Neural-network predictions for materials that may not exist:

- MgIn4PSe2 (space group #10): ML-r²SCAN rms Fermi velocity 8 ×10⁵ m/s